Output of a DFT surrogate for known or invented materials (not first-principles results):

formula & symmetry & case & functional & ionization potential [eV] \\
\hline
YHf₆N₉ (yttrium hafnium nitride) & R3̄ & (0001)-oriented surface & ML-GGA-PBEsol & 2.97 \\